# ML estimates (not simulated directly)

Q: What does an ML model of the study of a defect (r²SCAN, against HSE06's band edges) give for a N substitutional on O in NaInW2O8 [P2/c] (remark: further charges may be stable)?
A: The defect formation energy at mid-gap under the most favorable growth conditions is 2.67 eV.